{"compound": "rhombohedral SrCaSe2", "space_group": "R-3m, No. 166", "method": "ML-r²SCAN and r²SCAN+rVV10", "ε_∞": 4.89}
{"compound": "monoclinic Ge5Ta2O12", "space_group": "C2/m, No. 12", "method": "ML-DFT-r2SCAN", "m_h [m_0]": 2.37}
{"compound": "rhombohedral PtPdNi2Te6", "space_group": "R3, No. 146", "method": "ML-DFT-r2SCAN", "bulk modulus B [GPa]": 76}
{"compound": "Au(111)/MgB7(011) Schottky contact", "method": "ML-r²SCAN+rVV10 with HSE06 band edges", "remark": "this method failed a lab check", "E_c − E_F at the interface [eV]": 1.37}
{"compound": "Fe(110)/TaN-ended Ta2N(11−21) (ε-Fe2N structure) interface", "method": "ML-r²SCAN+rVV10", "remark": "this method failed a lab check", "work of separation W_sep [J m⁻²]": 4.28}
{"compound": "SrTiO3/Ag0.5Na0.5SbO3, (001) orientation, at the in-plane lattice constant of KTaO3", "method": "an ML model of a dielectric-dependent hybrid + spin-orbit coupling", "remark": "this method failed a lab check", "CBM of Na0.5Ag0.5SbO3 relative to SrTiO3 [eV]": -1.75}
{"compound": "crystalline Hf3YC4/a-HfO2 interface", "method": "ML-DFT-r2SCAN", "remark": "a learned potential made the glass; this method failed a lab check", "Φ_m,eff [eV]": 3.59}
{"compound": "triclinic Tm3LaS6", "space_group": "P-1, No. 2", "method": "ML-DFT-r2SCAN", "high-frequency dielectric constant ε_∞ (r2SCAN)": 5.94}